These calculated values have been blurred a little, so none is exact

[approximate HSE] 2H-MoS₂ (P6₃/mmc), W_Mo-Va_Mo complex: pair binding energy (W_Mo[0] + Va_Mo[2−] ⇌ (W_Mo–Va_Mo)[2−], isolated defects minus complex) = 0.28 eV
[approximate HSE] GeO2 (P42/mnm), Mn migration by the interstitial mechanism, rutile, charge +1, unpaired electrons: 4 (remark: At the lowest form or the saddle a carrier is only weakly bound, and spreads over much of the supercell): migration energy along [0 0 1] = 0.47 eV
[approximate HSE] 4H-SiC, Al_Si-As_Si complex: pair binding energy (E_F at the CBM, isolated defects minus complex) = 0.19 eV
[approximate HSE] beta-Ga₂O₃, N_O-N_O complex: pair binding energy (neutral defects, isolated defects minus complex) = 2.16 eV
[approximate HSE] bixbyite Sc₂O₃, Va_Sc-mediated Zr_Sc diffusion, -2 charge state: energy barrier for three-dimensional migration = 3.3 eV
[approximate HSE] m-HfO₂, In_Hf-Va_O complex: pair binding energy (In_Hf[0] + Va_O[2+] ⇌ (In_Hf–Va_O)[2+], isolated defects minus complex) = 1.02 eV
[approximate r²SCAN] AlN (P63mc), Br migration by the interstitial mechanism, wurtzite, charge -1 (remark: r2SCAN's barrier changed by +0.30 eV from the smaller supercell to the larger, so it may not be converged in the cell's size): E_m in the (0 0 1) plane = 1.28 eV
[approximate HSE] zinc-blende AlAs, Va_Al-Hᵢ complex (remark: v_Al–H_i can rearrange into a lower defect; v_Al can rearrange into a lower defect): pair binding energy (Va_Al[−] + Hᵢ[−] ⇌ (Va_Al–Hᵢ)[2−], isolated defects minus complex) = 2.71 eV
[approximate HSE] HfSiO4 (I41/amd), La on Hf's site next to Ti on Hf's site: pair binding energy (neutral defects, isolated defects minus complex) = 1.03 eV
[approximate HSE] BN (F-43m), Be on B's site next to Be on B's site: (−/2−) thermodynamic transition level above the valence band edge = 1.92 eV
[approximate HSE] baddeleyite (ZrO₂), Al_Zr-Ge_Zr complex: pair binding energy (neutral defects, isolated defects minus complex) = 0.19 eV
[approximate HSE] low quartz (SiO₂), Ga_Si-Ge_Si complex: pair binding energy (Ga_Si[0] + Ge_Si[0] ⇌ (Ga_Si–Ge_Si)[0], isolated defects minus complex) = -0.43 eV